Machine-learning estimates, not calculations

formula, functional, remark, interfacial work of separation [J m⁻²]
ZrH2(101) (I4/mmm)/La2Pd2O5(100) (P42/m) interface, ML-estimated r2SCAN+rVV10, this method failed a lab check: work of separation, 1.39
Pd3B(110) (Pnma)/ThSe(100) (Fm-3m) interface, ML-estimated r2SCAN+rVV10, -, 2.52
SiC2N4(100) (Pn-3m)/MnF2(110) (P42/mnm) interface, ML-estimated r2SCAN+rVV10, -, 1.19
IrGe4(10-11) (P3121)/PtCoO2(0001) (R-3m) interface, ML-estimated r2SCAN+rVV10, -, 4.39
CoPt(001) (P4/mmm)/Ba2ZnAs2(010) (Ibam) interface, ML-estimated r2SCAN+rVV10, this method failed a lab check: work of separation, 1.7
InOF(101) (Fddd)/LiI(110) (Fm-3m) interface, ML-estimated r2SCAN+rVV10, -, 0.83
Ni3P(110) (I-4)/CuI(110) (F-43m) interface, ML-estimated r2SCAN+rVV10, this method failed a lab check: work of separation, 1.01
Na(100) (Im-3m)/Ba2ZnO3(001) (C2/c) interface, ML-estimated r2SCAN+rVV10, this method failed a lab check: work of separation, 0.59
I4/mcm W2B(001) on P6/mmm YCu5(10-10), ML-estimated r2SCAN+rVV10, -, 3.85
Ru(0001) on C-ended Ti3AlC(111) (antiperovskite structure), ML-estimated r2SCAN+rVV10, "this method has passed no lab check, and failed one on pairs that react", 5.25
TaSi2(0001) (P6422)/RbSmSe2(0001) (R-3m) interface, ML-estimated r2SCAN+rVV10, this method failed a lab check: work of separation, 0.34
Nb3Se4(10-10) (P63/m)/VB(010) (Cmcm) interface, ML-estimated r2SCAN+rVV10, -, 2.42
Ni2Si(100) (Pnma)/Pd(110) (Fm-3m) interface, ML-estimated r2SCAN+rVV10, -, 4.25
Rh2P(100) (Fm-3m)/MoS2(0001) (R3m) interface, ML-estimated r2SCAN+rVV10, this method failed a lab check: work of separation, 2.05
HfIr3(111) (Pm-3m)/InI(010) (Cmcm) interface, ML-estimated r2SCAN+rVV10, this method failed a lab check: work of separation, 1.71
Cmcm YSi(010) on I4/mcm Zr2Si(101), ML-estimated r2SCAN+rVV10, -, 1.93